Provenance: each value below was estimated by a machine-learned model emulating the named method, and none was calculated or measured. Some random noise has been added.

Method: surrogate r2SCAN; property: relaxed work of separation (cost per unit area of detaching the film, with the impurity on the more favourable face); structure: the Au(001)/Si-ended CoSi(111) (FeSi structure) stack with 11.3 atoms/nm² of C between the layers (remark: not checked against measurements); value: about 0.6 J/m².
What does surrogate r2SCAN give for the minimum segregation energy (interface minus semiconductor interior, at the most favourable site) of a substitutional C atom where Ta3Au meets Si(110) (remark: an idealized interface)? about -1.6 eV.
Surrogate r2SCAN | Cu(111) on Fe2P-type Pd2Si(0001) with 1.1e15 F atoms per square centimetre between them (remark: not checked against measurements) | relaxed separation work | 0.5 J/m2
With surrogate HSE06, the binding energy (neutral pair relative to its separate neutral parts, positive if bound) for one Mg atom in place of a host Ge atom directly beside interstitial Ni in germanium is 2.0 eV.
We report the surrogate HSE06 total binding energy (neutral cluster relative to all its separate neutral parts, positive if bound) for a vacant site bordered by one S and one Al in substitutional positions in Si (Fd-3m) as 4.1 eV.
The value we adopt for the surrogate r2SCAN+rVV10 relaxed separation work (lower of the values for leaving the impurity on the film or on the substrate) of Co(0001) on La2O3(0001) (A-type sesquioxide structure) with N at a coverage of 0.71 ML between them (remark: this method failed a lab check: a work of adhesion's change between two substrates) is 0.8 J/m2.
The table lists the surrogate HSE06 complex binding energy (sum of the two neutral formation energies minus that of the neutral pair) for a defect pair in SiGe with Cr at an interstitial site next to As on the Ge sublattice as 0.0 eV.
Here the interface segregation energy (lowest-energy interface site minus semiconductor bulk site) for interstitial O located at the Si(111)/YIn (relaxed from COD 1539397) boundary (remark: an idealized interface) is given by surrogate r2SCAN as -2.2 eV.
According to surrogate r2SCAN+rVV10, the work of separation (relaxed, with the impurity staying on whichever surface gives the lower energy) for an interface holding 5.0e14 atoms/cm² of Ti between Ir(001) and lithium niobate-type LiTaO3(10-10) (remark: this method failed a lab check: a work of adhesion's change between two substrates) equals 2.7 J/m2.
The entry for a layer of Sn(100) on a substrate of orthorhombic perovskite-type LaGaO3(120) with 12.8 atoms/nm² of S sandwiched between them (remark: not checked against measurements) records the surrogate r2SCAN interfacial work of separation as 0.2 J/m2.
Our surrogate HSE06 estimate of the complex binding energy (sum of the two neutral formation energies minus that of the neutral pair) for B on a host lattice site paired with a single Na atom replacing Si at nearest-neighbour distance in Si (Fd-3m) is about 0.9 eV.
The surrogate r2SCAN+rVV10 value of the work of separation after relaxation for In(101) on C-ended ζ-Fe2N-type W2C(110) with O at a dose of 2.5e14 cm^-2 trapped beneath the film (remark: this method has passed no lab check, and failed one on pairs that react) is 1.7 J/m2.
Using surrogate r2SCAN, we find that the relaxed work of adhesion for Cu(111) on fluorite-type SrF2(110) with an amount of Cl equivalent to 0.11 ML where the two meet (remark: not checked against measurements) is 0.19 J/m2.
Surrogate r2SCAN relaxed film-substrate work of separation for Pd(001) on polar orthorhombic hafnia-type ZrO2(110) with 8.1 atoms/nm² of O where the two meet (remark: not checked against measurements): 0.9 J/m².
We report the surrogate r2SCAN segregation energy (dopant energy at the best interface site minus that inside the semiconductor) for one Nb atom in an interstitial position at the plane of contact between Sb and SiGe(110) (remark: an idealized interface) as -1.2 eV.
Surrogate HSE06 defect-pair binding energy for the Sc_i defect next to N at an interstitial site in SiGe (remark: all defects neutral): about 2.6 eV.
